These notes report only estimates from a machine-learned model of what the named methods would give, not calculations or measurements. Some random noise has been added.

Estimated r²SCAN energy of segregation (dopant at the optimal interface site minus dopant in the semiconductor) for a single Cr interstitial at the boundary between Si(110) and a film of Pt₇Cu (remark: an idealized interface): -1.4 eV.
The interface segregation energy (lowest-energy interface site minus semiconductor bulk site) for the C_i defect in the interfacial region of WGe₂/Si(110) (remark: an idealized interface), according to estimated r²SCAN, is -1.3 eV.
The short answer is that the estimated r²SCAN interfacial segregation energy (energy at the preferred interface site, taking the semiconductor interior as zero) for the F interstitial sitting between the Cr film and the Si(001) surface (remark: an idealized interface) is -1.2 eV.
For the best-site segregation energy of one Sc atom in an interstitial position at the junction of NbB (relaxed from COD 1511254) and Si(111) (remark: an idealized interface), estimated r²SCAN yields -2.2 eV.
The table lists the estimated r²SCAN segregation energy (dopant energy at the best interface site minus that inside the semiconductor) for one Zn atom in place of a host Ge atom placed at the Ca₅Si₃-on-Ge(001) interface (remark: an idealized interface) as -0.8 eV.
